Surrogate-model predictions

{"compound": "4H-SiC", "space_group": "P63mc", "system": "Fe on C's site next to interstitial O", "method": "surrogate hybrid DFT (HSE06)", "binding energy E_b (positive if bound) for Fe_C^{••} + O_i^{×} → (Fe_C–O_i)^{••} [eV]": 1.37}
{"compound": "monoclinic gallium(III) oxide", "system": "Sr_Ga–Si_Ga", "method": "estimated hybrid DFT (HSE06)", "binding energy E_b (positive if bound) for Si_Ga^{•} + Sr_Ga^{×} → (Si_Ga–Sr_Ga)^{•} [eV]": 0.36}
{"compound": "monoclinic hafnia", "system": "O_i–Mo_Hf", "method": "ML-predicted hybrid DFT (HSE06)", "binding energy E_b (positive if bound) for Mo_Hf′ + O_i′′ → (Mo_Hf–O_i)′′′ [eV]": -0.15}
{"compound": "diamond-cubic silicon", "space_group": "#227", "system": "diffusion of Si-site Pd via Si vacancies, neutral charge state", "method": "surrogate hybrid DFT (HSE06)", "migration barrier [eV]": 1.32}